Task: estimate the ML-r²SCAN+U result for Co1 Mg16 Nd3 O32 Ta4 (space group P21).
Answer: intensity of the strongest IR band 3052 km/mol

Task: estimate the ML-DFT-r2SCAN result for BaSr4Ca2Zn2Te9 (space group P21).
Answer: intensity of the strongest IR band 492 km/mol

Q: What does ML-DFT-r2SCAN give for Li8N2Se (space group I41md)?
A: The intensity of the strongest IR band is 1630 km/mol.

Task: estimate the ML-r²SCAN+U and HSE06 result for Ba1 Co1 O7 P2 (space group P-1).
Answer: intensity of the strongest IR band 1297 km/mol

Task: estimate the ML-DFT-r2SCAN result for In1 O6 Sb1 Sr2 (space group Fm-3m).
Answer: intensity of the strongest IR band 2353 km/mol

Q: What does ML-DFT-r2SCAN give for H4 Na2 Pd1 (space group P4/mmm)?
A: The intensity of the strongest IR band is 2352 km/mol.

Task: estimate the ML-r²SCAN+U and HSE06 result for Mn11 Mo2 V2 W2 (space group P21).
Answer: intensity of the strongest IR band 1331 km/mol

Task: estimate the ML-r²SCAN+U and HSE06 result for zinc orthotitanate (Zn2TiO4) (space group C2/m).
Answer: intensity of the strongest IR band 1975 km/mol

Q: What does ML-DFT-r2SCAN give for As8 H1 N14 Rb1 (space group P21)?
A: The intensity of the strongest IR band is 3233 km/mol.

Q: What does ML-DFT-r2SCAN give for B3 La1 Ni1 O7 (space group Cmme)?
A: The intensity of the strongest IR band is 2263 km/mol.

Task: estimate the ML-r²SCAN+rVV10 and r²SCAN result for cesium cadmium triiodide (CsCdI3) (space group P63/mmc).
Answer: intensity of the strongest IR band 138 km/mol

Q: What does ML-r²SCAN and HSE06 give for Ca3 F24 Os1 Ru3 Zn1 (space group P-1)?
A: The intensity of the strongest IR band is 1448 km/mol.

Task: estimate the ML-DFT-r2SCAN result for Cs3NO4 (space group C2/c).
Answer: intensity of the strongest IR band 1299 km/mol

Task: estimate the ML-r²SCAN+rVV10 and r²SCAN result for Ag1 Al1 Cd1 Te3 (space group Cm).
Answer: intensity of the strongest IR band 264 km/mol

Task: estimate the ML-r²SCAN+U and HSE06 result for Ca2 O4 Sb1 (space group P21/c).
Answer: intensity of the strongest IR band 704 km/mol

Task: estimate the ML-r²SCAN+rVV10 and r²SCAN result for Au1 Cl2 Ra1 S1 Y1 (space group Cmcm).
Answer: intensity of the strongest IR band 390 km/mol